Within ML-r2SCAN with HSE06's shift, amorphous B15.6Mg9.9P7.6Si4.9O62 (remark: a learned potential made the glass; this method failed a lab check) is found to have an estimated band gap energy by the Tauc method of 7.28 eV.

amorphous hafnium-antimony-selenium-sulfur (19 at.% Hf, 26 at.% Sb, 26 at.% Se and 29 at.% S) was studied in ML-r2SCAN with HSE06's shift (remark: a learned potential made the glass; this method failed a lab check), where its estimated band gap energy by the Tauc method equals 1.44 eV.

amorphous Si55Al26Ca19 oxynitride with 40% N was studied in ML-r2SCAN with HSE06's shift (remark: a learned potential made the glass; this method failed a lab check), where its estimated band gap energy by the Tauc method equals 5.20 eV.

amorphous Si56Al44 oxynitride with 36% N was studied in ML-r2SCAN with HSE06's shift (remark: a learned potential made the glass; this method failed a lab check), where its estimated band gap energy by the Tauc method equals 5.34 eV.

amorphous arsenic-tellurium-selenium-sulfur (21 at.% As, 28 at.% Te, 18 at.% Se and 33 at.% S) was studied in ML-r2SCAN with HSE06's shift (remark: a learned potential made the glass; this method failed a lab check), where its estimated band gap energy by the Tauc method equals 1.05 eV.

Within ML-r2SCAN with HSE06's shift, amorphous Si55Ba21B14Al10 oxynitride with 46% N (remark: a learned potential made the glass; this method failed a lab check) is found to have an estimated band gap energy by the Tauc method of 4.72 eV.

amorphous La49Fe41Si10 oxynitride with 30% N was studied in ML-r2SCAN with HSE06's shift (remark: a learned potential made the glass; this method failed a lab check), where its estimated band gap energy by the Tauc method equals 3.38 eV.

Within ML-r2SCAN with HSE06's shift, amorphous Si62Ge38 oxide (remark: a learned potential made the glass; this method failed a lab check) is found to have an estimated band gap energy by the Tauc method of 5.81 eV.

amorphous Ga29Hf16Ge6Se49 was studied in ML-r2SCAN with HSE06's shift (remark: a learned potential made the glass; this method failed a lab check), where its estimated band gap energy by the Tauc method equals 1.67 eV.

Within ML-r2SCAN with HSE06's shift, amorphous Al46Ta32Zr22 oxide (remark: a learned potential made the glass; this method failed a lab check) is found to have an estimated band gap energy by the Tauc method of 4.96 eV.

Within ML-r2SCAN with HSE06's shift, amorphous Hf32.2Mg1.7O66.1 (remark: a learned potential made the glass; this method failed a lab check) is found to have an estimated band gap energy by the Tauc method of 5.48 eV.

amorphous Sc27.3Ta9.1O63.6 was studied in ML-r2SCAN with HSE06's shift (remark: a learned potential made the glass; this method failed a lab check), where its estimated band gap energy by the Tauc method equals 5.05 eV.

amorphous Ta69Ge14Hf13Ti4 oxide was studied in ML-r2SCAN with HSE06's shift (remark: a learned potential made the glass; this method failed a lab check), where its estimated band gap energy by the Tauc method equals 4.71 eV.

amorphous Al12.2Hf11.8Ti9Y2.9O64.2 was studied in ML-r2SCAN with HSE06's shift (remark: a learned potential made the glass; this method failed a lab check), where its estimated band gap energy by the Tauc method equals 4.36 eV.

amorphous Sn26Zr6.4Ca1.4O66.2 was studied in ML-r2SCAN with HSE06's shift (remark: a learned potential made the glass; this method failed a lab check), where its estimated band gap energy by the Tauc method equals 2.94 eV.

Within ML-r2SCAN with HSE06's shift, amorphous antimony-selenium (27 at.% Sb and 73 at.% Se) (remark: a learned potential made the glass; this method failed a lab check) is found to have an estimated band gap energy by the Tauc method of 1.20 eV.